Within ML-r2SCAN, Mg3ZnPo2As6Pd12 in C2/m is found to have a plasma frequency of 3.42 eV.

hexagonal Ge2Ru3ZnZr3 in P-62m was studied in ML-r2SCAN, where its plasma frequency equals 3.46 eV.

Within ML-r2SCAN, monoclinic Br5Cu2Ge8Pd4Pt4 in C2/m is found to have a plasma frequency of 2.57 eV.

Within ML-r2SCAN, monoclinic Rb2Sb3Te6 in C2/m is found to have a plasma frequency of 1.84 eV.

Within ML-r2SCAN, rhombohedral Bi3PS9Sb3Sc20 in R-3m is found to have a plasma frequency of 1.93 eV.

orthorhombic BTa5 in Cmmm was studied in ML-r2SCAN, where its plasma frequency equals 5.05 eV.

Sr8RhPd2 in C2/m was studied in ML-r2SCAN+rVV10, where its plasma frequency equals 2.19 eV.

monoclinic Sc5Tc in C2/m was studied in ML-r2SCAN, where its plasma frequency equals 2.12 eV.

tetragonal Al2CoGaPb2V18 in P4/mmm was studied in ML-r2SCAN, where its plasma frequency equals 1.91 eV.

Within ML-r2SCAN, Mg12Sc2SbIr2Au in P4/mmm is found to have a plasma frequency of 3.47 eV.

Within ML-r2SCAN, tetragonal Ba8Pd10RhSi2Y2 in P4/mmm is found to have a plasma frequency of 2.53 eV.

Within ML-r2SCAN, monoclinic AlCuLa4 in P2_1/m is found to have a plasma frequency of 2.29 eV.

tetragonal Pd8SrZn4 in I4/mmm was studied in ML-r2SCAN, where its plasma frequency equals 4.32 eV.

Within ML-r2SCAN, ZnInAg7BiSe5S4 in Fm-3m is found to have a plasma frequency of 2.77 eV.

Within ML-r2SCAN, tetragonal Mn4PdV5 in P4/mmm is found to have a plasma frequency of 3.70 eV.

Within ML-r2SCAN, hexagonal CuLa6Sn2 in P-62m is found to have a plasma frequency of 1.81 eV.

orthorhombic CSc25Si10Tl in Cmcm was studied in ML-r2SCAN, where its plasma frequency equals 1.19 eV.

Within ML-r2SCAN, tetragonal Ag9SnZr2 in P4/mmm is found to have a plasma frequency of 3.69 eV.

tetragonal Ag2Ga15Ir3Y5Zr3 in P4/mmm was studied in ML-r2SCAN, where its plasma frequency equals 3.04 eV.

tetragonal As3Mn4Te2Zn in P-4m2 was studied in ML-r2SCAN, where its plasma frequency equals 1.85 eV.

AgBaSb2O6 in P4/mmm was studied in ML-r2SCAN, from the Fermi surface, where its mean plasma frequency equals 3.52 eV.

Within ML-r2SCAN, Li4AlSi2Ir2Pt2 in P-4m2 is found to have a plasma frequency of 5.33 eV.

orthorhombic Ga2InSr2 in Immm was studied in ML-r2SCAN, where its plasma frequency equals 3.65 eV.

Within ML-r2SCAN, tetragonal Hf4InRh in P4/mmm is found to have a plasma frequency of 3.68 eV.